A fitted model's guesses for known or invented materials.

With ML-r2SCAN, we obtain for the (Nb_Ag + Ag_Nb) defect complex in Ag1 C1 Nb2 (P6₃/mmc) (charge: 0) a ΔE for site exchange of a nearby atom pair of 3.60 eV.
Calculations on the (Al_Sn + Sn_Al) defect complex in Al8 Lu1 Sn4 (I4/mmm) (charge: 0) with ML-r2SCAN yield a ΔE for site exchange of a nearby atom pair of 0.17 eV.
With ML-r2SCAN+rVV10, we obtain for F and H on each other's sites in Tl2As3H3N2F14 (P212121) (charge: 0) a ΔE for site exchange of a nearby atom pair of 1.24 eV.
With ML-r2SCAN, we obtain for the (Cu_Mg + Mg_Cu) defect complex in wurtzite-stannite Cu₂MgSiS₄ (charge: 0) a ΔE for site exchange of a nearby atom pair of 0.35 eV.
Calculations on the (Zn_Co + Co_Zn) defect complex in Co1 Zn15 (P6̄m2) (charge: 0) with ML-r2SCAN yield a ΔE for site exchange of a nearby atom pair of 0.17 eV.
With ML-r2SCAN, we obtain for the (Ta_La + La_Ta) defect complex in lanthanum tantalate (Pna2₁) (charge: 0) a ΔE for site exchange of a nearby atom pair of 3.42 eV.
Calculations on the (Mg_Ge + Ge_Mg) defect complex in B12 Ge2 Mg1 (Pnma) (charge: 0) with ML-r2SCAN yield a ΔE for site exchange of a nearby atom pair of 2.21 eV.
Calculations on Ga and Ag on each other's sites in SrAgGa2Al (I-4m2) (charge: 0) with ML-r2SCAN yield a ΔE for site exchange of a nearby atom pair of 0.04 eV.
Calculations on the (Ni_Si + Si_Ni) defect complex in Ga1 Ni6 Si1 (Fm3̄m) (charge: 0) with ML-r2SCAN yield a ΔE for site exchange of a nearby atom pair of 0.68 eV.
Calculations on Ti and Ta on each other's sites in Ti4TaTe4 (I4/m) (charge: 0) with ML-r2SCAN+rVV10 yield a ΔE for site exchange of a nearby atom pair of 0.84 eV.
With ML-r2SCAN+rVV10, we obtain for the (Na_Si + Si_Na) defect complex in As3 Na1 Si2 (P4₂/nmc) (charge: 0) a ΔE for site exchange of a nearby atom pair of 2.17 eV.
With ML-r2SCAN, we obtain for Au and Ba on each other's sites in BaMgAu2In (I-4m2) (charge: 0) a ΔE for site exchange of a nearby atom pair of 3.07 eV.